Crystal & Symmetry & Functional & Result \\
\hline
B1 Ca2 K2 P1 & P4mm & ML-r²SCAN+rVV10 & shear modulus μ 7.3 GPa \\
ZnHPS$_{3}$·H$_{2}$S & Pca2$_{1}$ & ML-r²SCAN+U+rVV10 & K$_{0}$ 15.4 GPa \\